crystal & space group & system & theory & remark & result \\
\hline
AlMgF5 & P312 & - & ML-r²SCAN & - & εs 5.16 \\
Be9Zn2GaSe12 & Cm & - & ML-r2SCAN, without spin-orbit coupling, averaged at 300 K, over all directions & - & average effective mass of holes 1.17 m_e \\
CdBeTe2 & I-42d & (310) surface, from the bulk band edges & ML-HSE06 & - & ionization potential (IP) 5.68 eV \\
ZnWO4(010) covered by V(110) & - & - & ML-r2SCAN+rVV10 with HSE06 band edges & - & n-type SBH 0.43 eV \\
C21H48N3NaZn & P1 & - & ML-r2SCAN+rVV10 & - & effective mass of a hole (m*h) 11.0 m_e \\
NiB in contact with AlGaN2(10-10) & - & - & ML-r²SCAN & - & interface energy 1.47 J/m^2 \\
C20H30MnN16O4Te2 & P-1 & - & ML-r2SCAN+rVV10 & - & shear modulus 5.5 GPa \\
ZnVC(001) & P1 & - & ML-r²SCAN & - & surface energy per unit area 0.99 J/m^2 \\
ScGa3 in contact with GaAs(110) & - & - & ML-r2SCAN with HSE06 band edges & this method failed a lab check & n-type SBH 0.51 eV \\
amorphous Hf70Ti14Al11Si5 oxide & - & - & ML-r2SCAN+rVV10 & a learned potential made the glass & density 7.87 g/cc \\
NdSO4Cl(11-2) & P21/c & from the bulk band edges & ML-r²SCAN & 4f levels left out & ionization potential (IP) 8.20 eV \\
RhLa5Sb2 & Pnma & - & ML-r²SCAN & - & predicted band-gap energy 0.00 eV \\